Task: estimate the ML-r2SCAN with HSE06 band edges result for a P-on-Mg antisite in SnMgP2 [Pmc21] (remark: further charges may be stable).
Answer: donor level (0/+) above E_v 1.32 eV

Q: What does ML-HSE06 give for a vacant N site in TiCa3BaN4 [Cm] (remark: further charges may be stable)?
A: The donor level (0/+) above E_v is 2.41 eV.

Q: What does ML-r2SCAN with HSE06 band edges give for Al vacancy in AcAl2N3 [Pc] (remark: further charges may be stable)?
A: The donor level (0/+) above E_v is 1.08 eV.

Task: estimate the ML-HSE06 result for O at the N position in Zn2SrN2 [I4/mcm] (remark: further charges may be stable).
Answer: donor level (0/+) above E_v 1.74 eV

Q: What does ML-r2SCAN with HSE06 band edges give for an Y-on-N antisite in YN [F-43m] (remark: further charges may be stable)?
A: The donor level (0/+) above E_v is 2.39 eV.

Task: estimate the ML-HSE06 result for a native Se interstitial in CaSe [Fm-3m] (remark: further charges may be stable).
Answer: donor level (0/+) above E_v 0.27 eV

Task: estimate the ML-HSE06 result for O at the P position in K3P [Fm-3m] (remark: further charges may be stable).
Answer: donor level (0/+) above E_v 1.16 eV

Task: estimate the ML-DD-RSH-CAM result for a Li-on-Sr antisite in Li2Sr4O10 [P21/c] (remark: further charges may be stable).
Answer: donor level (0/+) above E_v 1.67 eV

Task: estimate the ML-r2SCAN+rVV10 with HSE06 band edges result for Al on Ca's site in Ca4TeSe3 [P-43m] (remark: further charges may be stable).
Answer: donor level (0/+) above E_v 2.86 eV

Task: estimate the ML-DD-RSH-CAM result for Fe at the Zn position in stannite-type GaZn2CuS4 (remark: further charges may be stable).
Answer: donor level (0/+) above E_v 0.99 eV

Q: What does ML-DD-RSH-CAM give for S on Mg's site in Mg3Se2S [P21] (remark: further charges may be stable)?
A: The donor level (0/+) above E_v is 1.46 eV.

Q: What does ML-r2SCAN with HSE06 band edges give for P vacancy in CaLiP [P-62m] (remark: further charges may be stable)?
A: The donor level (0/+) above E_v is 1.49 eV.

Task: estimate the ML-HSE06 result for interstitial Ga in AlGa3N4 [Cm] (remark: further charges may be stable).
Answer: donor level (0/+) above E_v 3.65 eV

Task: estimate the ML-HSE06 result for Cl at the O position in BaO2 [I4/mmm] (remark: further charges may be stable).
Answer: donor level (0/+) above E_v 1.38 eV

Q: What does ML-r2SCAN+rVV10 with HSE06 band edges give for I at the O position in alphaII-VO5P (remark: further charges may be stable)?
A: The donor level (0/+) above E_v is 1.94 eV.

Q: What does ML-HSE06 give for Ta at the Zn position in ScZn2LiS4 [Pmn21] (remark: further charges may be stable)?
A: The donor level (0/+) above E_v is 2.75 eV.

Task: estimate the ML-HSE06 result for Ca at the Ag position in AuAgO2 [P21/c] (remark: further charges may be stable).
Answer: donor level (0/+) above E_v 1.76 eV

Task: estimate the ML-HSE06 result for Ni at the Sc position in orthorhombic W3Sc2O12 (remark: further charges may be stable).
Answer: donor level (0/+) above E_v 0.73 eV

Q: What does ML-HSE06 give for Fe on Zr's site in Ti3ZrS8 [R-3m] (remark: further charges may be stable)?
A: The donor level (0/+) above E_v is 0.02 eV.

Task: estimate the ML-DD-RSH-CAM result for a vacant O site in Tc3ScLiO8 [P3m1] (remark: further charges may be stable).
Answer: donor level (0/+) above E_v 1.71 eV

Q: What does ML-HSE06 give for Si at the Ga position in ordered In0.5Ga0.5As [P-4m2] (remark: further charges may be stable)?
A: The donor level (0/+) above E_v is 0.71 eV.

Task: estimate the ML-r2SCAN with HSE06 band edges result for a Nd-on-Ba antisite in AlNdBa2O5 [P21] (remark: further charges may be stable; 4f levels left out).
Answer: donor level (0/+) above E_v 4.82 eV

Task: estimate the ML-DD-RSH-CAM result for an interstitial H atom in cubic antiperovskite BiSr3N (remark: further charges may be stable).
Answer: donor level (0/+) above E_v 0.99 eV

Task: estimate the ML-HSE06 result for Sr on Ag's site in AgZn2InS4 [I-42m] (remark: further charges may be stable).
Answer: donor level (0/+) above E_v 2.18 eV

Q: What does ML-r2SCAN with HSE06 band edges give for As at the Si position in BaSiP2O8 [C2/m] (remark: further charges may be stable)?
A: The donor level (0/+) above E_v is 3.61 eV.

Task: estimate the ML-HSE06 result for Nd at the Zn position in Sn2Zn2AsP3 [C2] (remark: further charges may be stable; 4f levels left out).
Answer: donor level (0/+) above E_v 1.38 eV

Q: What does ML-DD-RSH-CAM give for a Ge-on-Lu antisite in Lu2GeO5 [Pnma] (remark: further charges may be stable)?
A: The donor level (0/+) above E_v is 4.30 eV.

Q: What does ML-r2SCAN with HSE06 band edges give for Ca at the Mg position in RuMgTeO6 [P42nm] (remark: further charges may be stable)?
A: The donor level (0/+) above E_v is 0.46 eV.

Q: What does ML-HSE06 give for Sm at the Ca position in SnTiCa2Si2O10 [P-1] (remark: further charges may be stable; 4f levels left out)?
A: The donor level (0/+) above E_v is 3.89 eV.

Q: What does ML-DD-RSH-CAM give for F at the S position in ordered MgSe0.75S0.25 [Pmn21] (remark: further charges may be stable)?
A: The donor level (0/+) above E_v is 3.64 eV.

Q: What does ML-r2SCAN with HSE06 band edges give for a native O interstitial in Na2PO2N [Cmc21] (remark: further charges may be stable)?
A: The donor level (0/+) above E_v is 0.93 eV.

Task: estimate the ML-DD-RSH-CAM result for Cr at the Mg position in ordered Mg0.125Cd0.875O [P3m1] (remark: further charges may be stable).
Answer: donor level (0/+) above E_v 2.36 eV